# Neural-network predictions for real and hypothetical materials (not first-principles results)

ZrFeCu (space group Cmcm)
functional: ML-DFT-r2SCAN
d(log moment)/d(log volume): 1.56

tetragonal CeRh2Si2 (space group I4/mmm)
functional: ML-DFT-r2SCAN
spin polarisation P(EF): 27 %

Er2AgAlS5 (space group Cmc21)
functional: ML-DFT-r2SCAN
effective mass of the electron polaron: 1.36 m0

tetragonal ErCoC (space group P42/mmc)
functional: ML-DFT-r2SCAN
transverse acoustic velocity: 2.76 km s⁻¹

triclinic MgV2S4 (space group P1)
functional: ML-DFT-r2SCAN
net magnetic moment μ: 0.054 Bohr magnetons per atom

rhombohedral SrBa3(CO3)4 (space group R32)
functional: ML-r²SCAN shifted to the HSE06 gap
predicted excess of the optical onset over the energy gap: 0.646 eV

cubic CsHgBr3 (space group Pm-3m)
functional: ML-r²SCAN+rVV10
universal elastic anisotropy index: 0.42

rhombohedral GaTa3(PO4)6 (space group R3)
functional: ML-DFT-r2SCAN
cohesive energy of the solid: 6.08 eV atom⁻¹

orthorhombic Rb4BaSr7F20 (space group Immm)
functional: ML-DFT-r2SCAN
splitting of the top two valence bands: 0.001 eV

Si (111) covered by Sc3RuC4
functional: ML-r²SCAN with HSE06 band edges
remark: this method failed a lab check
p-type Schottky barrier: 0.79 eV

ErBO3 (space group C2/c)
functional: ML-DFT-r2SCAN
absolute infrared intensity of the most intense band: 829 km/mol

rhombohedral SrRhNi2Ga4 (space group R-3m)
functional: ML-DFT-r2SCAN
energy of the lowest-lying plasmon: 14.0 eV